Surrogate-model predictions for materials that may not exist (not calculations).

melt-quenched amorphous Si₅B₉₅ (2.745 g/cc)
functional: ML-r²SCAN+rVV10
remark: a learned potential made the glass
formation energy: 0.27 eV/atom

a-Ni₆₆Zr₃₄
functional: ML-r2SCAN
remark: a learned potential made the glass
formation energy: -0.33 eV/atom